AgNbPO4F (space group P-1)
functional: ML-r²SCAN+U
vibrational zero-point energy: 75 meV atom⁻¹

CaSiP2O8 (space group C2/c)
functional: ML-r2SCAN
vibrational zero-point energy: 101 meV atom⁻¹

Ni3Ta2O8 (space group Pbam)
functional: ML-r2SCAN
vibrational zero-point energy: 69 meV atom⁻¹

ordered Mg0.2Zn0.8Se (space group R3m)
functional: ML-r²SCAN+rVV10
vibrational zero-point energy: 31 meV atom⁻¹

magnesium chloride (space group P4_2/mnm)
functional: ML-r2SCAN
vibrational zero-point energy: 37 meV atom⁻¹

AuRu (space group Pm-3m)
functional: ML-r2SCAN
vibrational zero-point energy: 24 meV atom⁻¹

SnSrLa2O6 (space group P2_1/c)
functional: ML-r2SCAN
vibrational zero-point energy: 53 meV atom⁻¹

Bi2Sr2O2S3 (space group C2/m)
functional: ML-r²SCAN+rVV10
vibrational zero-point energy: 36 meV atom⁻¹

rubidium chromate (space group Pnma)
functional: ML-r2SCAN
vibrational zero-point energy: 60 meV atom⁻¹

Th5Ho6Tb4S25 (space group P2/c)
functional: ML-r2SCAN
vibrational zero-point energy: 34 meV atom⁻¹

C8H8Cl2ZnN4 (space group P21/c)
functional: ML-r²SCAN+rVV10
vibrational zero-point energy: 192 meV atom⁻¹

Ra2OI2 (space group Ibam)
functional: ML-r²SCAN+rVV10
vibrational zero-point energy: 21 meV atom⁻¹

Pd3La2 (space group P4_132)
functional: ML-r2SCAN
vibrational zero-point energy: 17 meV atom⁻¹

InSb5PdO14 (space group P-1)
functional: ML-r2SCAN
vibrational zero-point energy: 70 meV atom⁻¹

Co4Ga3Au (space group P4/mmm)
functional: ML-r2SCAN
vibrational zero-point energy: 32 meV atom⁻¹

Pd18Ti4ZrHo (space group R3m)
functional: ML-r2SCAN
vibrational zero-point energy: 27 meV atom⁻¹

SnTlCo3S2 (space group R-3m)
functional: ML-r2SCAN
vibrational zero-point energy: 38 meV atom⁻¹

CoY4Ge8 (space group Cm)
functional: ML-r2SCAN
vibrational zero-point energy: 28 meV atom⁻¹

CdTmCsSe3 (space group Cmcm)
functional: ML-r²SCAN+rVV10
vibrational zero-point energy: 21 meV atom⁻¹

Nb2Sr4O9 (space group P6_3/m)
functional: ML-r2SCAN
vibrational zero-point energy: 58 meV atom⁻¹

Be4OI6 (space group P63mc)
functional: ML-r²SCAN+rVV10
vibrational zero-point energy: 46 meV atom⁻¹

UCdSe4 (space group Cmmm)
functional: ML-r2SCAN
vibrational zero-point energy: 22 meV atom⁻¹

La3Hf3SiC23 (space group Pmm2)
functional: ML-r2SCAN
vibrational zero-point energy: 111 meV atom⁻¹

V2SbP3O12 (space group C2/c)
functional: ML-r²SCAN+U
vibrational zero-point energy: 90 meV atom⁻¹